| compound | functional | remark | electron barrier from the first layer into the second [eV] |
|---|---|---|---|
| junction between GaAs<sub>0.875</sub>Sb<sub>0.125</sub> and Al<sub>0.25</sub>Ga<sub>0.75</sub>As (substrate: Zn<sub>0.6875</sub>Cd<sub>0.3125</sub>S(001)) | ML-HSE06 with spin–orbit coupling | this method failed a lab check | 0.21 |
| junction between In<sub>0.1875</sub>Al<sub>0.8125</sub>As<sub>0.6875</sub>P<sub>0.3125</sub> and In<sub>0.5625</sub>Al<sub>0.1875</sub>Ga<sub>0.25</sub>P (substrate: AlAs(110)) | ML-HSE06 with spin–orbit coupling | this method failed a lab check | 0.11 |
| junction between GaSb and CdSe (substrate: Cd<sub>0.3125</sub>Mg<sub>0.6875</sub>Se<sub>0.5</sub>Te<sub>0.5</sub>(001)) | ML-HSE06 with spin–orbit coupling | this method failed a lab check | -0.54 |
| junction between Zn<sub>0.3125</sub>Mg<sub>0.6875</sub>Te and Zn<sub>0.3125</sub>Cd<sub>0.6875</sub>Te (substrate: MgTe(001)) | ML-HSE06 with spin–orbit coupling | this method failed a lab check | -0.65 |
| junction between ZnO and In<sub>0.0625</sub>Al<sub>0.375</sub>Ga<sub>0.5625</sub>N (substrate: Cd<sub>0.125</sub>Zn<sub>0.875</sub>O(0001)) | ML-HSE06 with spin–orbit coupling | this method failed a lab check | 0.54 |
| junction between Al<sub>0.875</sub>Ga<sub>0.125</sub>As and Ge (substrate: GaAs(001)) | ML-HSE06 with spin–orbit coupling | this method failed a lab check | -0.06 |
| junction between Al<sub>0.0625</sub>Ga<sub>0.9375</sub>P and Al<sub>0.8125</sub>Ga<sub>0.1875</sub>P (substrate: Al<sub>0.125</sub>Ga<sub>0.875</sub>P(001)) | ML-HSE06 with spin–orbit coupling | this method failed a lab check | -0.46 |
| junction between Ge<sub>0.9375</sub>Sn<sub>0.0625</sub> and Si<sub>0.03125</sub>Ge<sub>0.96875</sub> (substrate: InP(001)) | ML-HSE06 with spin–orbit coupling | this method failed a lab check | 0.09 |
| junction between AlN and Mg<sub>0.375</sub>Cd<sub>0.0625</sub>Zn<sub>0.5625</sub>O (substrate: MgO(0001)) | ML-HSE06 with spin–orbit coupling | this method failed a lab check | -1.38 |
| In0.1875Al0.0625Ga0.75N/Al0.625Ga0.375N on AlN(0001) | ML-HSE06 with spin–orbit coupling | this method failed a lab check | 1.30 |
| junction between GaAs<sub>0.4375</sub>Sb<sub>0.5625</sub> and AlAs<sub>0.5</sub>Sb<sub>0.5</sub> (substrate: In<sub>0.625</sub>Al<sub>0.375</sub>As(001)) | ML-HSE06 with spin–orbit coupling | this method failed a lab check | 0.38 |
| In0.75Ga0.25As/In0.8125Ga0.1875As0.75P0.25 on In0.25Al0.75As(001) | ML-HSE06 with spin–orbit coupling | this method failed a lab check | 0.10 |
| junction between In<sub>0.1875</sub>Ga<sub>0.8125</sub>As<sub>0.5</sub>P<sub>0.5</sub> and AlAs (substrate: Ge(110)) | ML-HSE06 with spin–orbit coupling | this method failed a lab check | 0.02 |
| In0.5Al0.3125Ga0.1875As/In0.375Al0.375Ga0.25As on InP(001) | ML-HSE06 with spin–orbit coupling | this method failed a lab check | 0.09 |
| Ge/In0.375Al0.625As0.25P0.75 on GaAs(001) | ML-HSE06 with spin–orbit coupling | this method failed a lab check | 0.07 |
| junction between In<sub>0.75</sub>Al<sub>0.25</sub>As and Hg<sub>0.5</sub>Cd<sub>0.5</sub>S<sub>0.9375</sub>Se<sub>0.0625</sub> (substrate: InAs<sub>0.875</sub>P<sub>0.125</sub>(001)) | ML-HSE06 with spin–orbit coupling | this method failed a lab check | -0.44 |